ML estimates.

| Compound | Space group | System | Functional | Remark | Result |
|---|---|---|---|---|---|
| Zn in Ir at 700 K | - | - | ML-r2SCAN | - | ΔG_seg at grain boundaries -0.3 eV |
| Nowotny–Juza lithium zinc phosphide (110) on top of cubic antiperovskite Na3OCl(100) | - | - | ML-r2SCAN+rVV10 with HSE06 band edges | - | valence band lineup (LiZnP measured from Na3OCl) 2.5 eV |
| orthorhombic CdBeS2 | No. 33 | - | ML-r2SCAN+rVV10 | - | bulk modulus 80 GPa |
| a-As12Sb4Te70Se14 | - | - | ML-HSE06 | a learned potential made the glass | estimated gap without tail states 1.2 eV |
| a-Mg8Ge15S34Se43 | - | - | an ML model of a learned potential | - | mass density ρ_m 3.2 g cm⁻³ |
| stack of two ZrBr monolayers | - | - | ML-r2SCAN+rVV10 | this method failed a lab check | interfacial work of separation 0.28 J m⁻² |
| monoclinic KCu3Te2 | No. 12 | H(i) | ML-DD-RSH-CAM | further charges may be stable | transition level ε(−/0) measured from the VBM 0.5 eV |
| stack with Al oxide between amorphous SiO2 and amorphous HfO2 | - | - | ML-r2SCAN | a learned potential made the glass; this method failed a lab check; the HfO2 is largely crystalline | shift in threshold voltage 0.20 V |
| trigonal Rh2UO6 | No. 162 | - | ML-r2SCANh | - | estimated bandgap energy 1.6 eV |
| film of Cu3Ru on alumina | - | - | ML-r2SCAN | a learned potential made the glass; this method failed a lab check | effective gate work function φ_m,eff 4.1 eV |
| monoclinic Rb3CdF6 | No. 14 | - | ML-HSE06 | - | estimated bandgap energy 0.4 eV |
| orthorhombic PdSc4O8 | No. 65 | - | ML-r2SCAN+U | - | modulus of rigidity 68 GPa |